These calculated values have been blurred a little, so none is exact.

Modelling the In0.5Al0.5As/InP(001) heterojunction with an interfacial F interstitial (1.43×10¹⁴ per cm²) with approximate r2SCAN, one finds that the energy of segregation to the interface from within InP is -0.6 eV.
The binding energy of the complex (isolated defects minus complex) for C_{N}^0 + Zr_{Al}^+ → (C_{N}–Zr_{Al})^+ obtained with approximate r2SCAN for the (Zr_{Al}–C_{N}) defect complex in wurtzite AlN is about 0.5 eV.
In the approximate HSE06 description of Cl migration by the vacancy mechanism in ZrSiO4 (I41/amd, zircon-type, on O's site, paired with a vacancy of O, charge +3), the migration barrier in all three dimensions is 2.83 eV.
In approximate r2SCAN, the migration barrier in all three dimensions associated with diffusion of interstitial silicon in rhombohedral TaLiO3 (doubly positive) is about 2.6 eV.
For the valence band discontinuity ΔEv (positive if higher in the film) of F-43m BN(100) on Pbca PdS2(001), approximate r2SCAN+rVV10 with HSE06 band edges yields -0.91 eV.
